Surrogate-model predictions

According to ML-estimated HSE06, Y on Hf's site next to interstitial Mn in monoclinic HfO2 has a charge-neutral pair binding energy of 3.39 eV. At the ML-estimated HSE06 level, the nearest-neighbour pair of the Si monovacancy and W occupying one Si site in 4H-SiC shows a binding energy for all-neutral constituents of 2.47 eV.